Predictions of a model fitted to DFT for real and hypothetical materials (not first-principles results)

crystal  symmetry  functional  plasma frequency ω_p [eV]
Y7Ga15Ge6Ru5  Cmcm  ML-DFT-r2SCAN  1.90
VNbSnC  P63mc  ML-DFT-r2SCAN  4.59
SrAg3Al2  Pnma  ML-DFT-r2SCAN  3.30
Co4Ni3Pt9  R3m  ML-DFT-r2SCAN  5.25